# A fitted model's guesses for possibly hypothetical materials

Zr6Zn5Au4 (space group C2) by ML-r2SCAN => ħω_p 2.16 eV
Pd(001)/Sc-ended ScB2(0001) interface by ML-r2SCAN+rVV10 (remark: this method failed a lab check) => ideal work of separation (W_sep) 5.13 J/m²
HfNi2Ga/Si(100) interface, with interfacial Sb by ML-r2SCAN with HSE06 band edges (remark: this method failed a lab check) => n-type SBH 0.32 eV
AlAs0.3125P0.6875/In0.1875Ga0.8125P on Ge(110) by ML-HSE06 + SOC (remark: this method failed a lab check) => CBO (In0.1875Ga0.8125P − AlAs0.3125P0.6875) 0.29 eV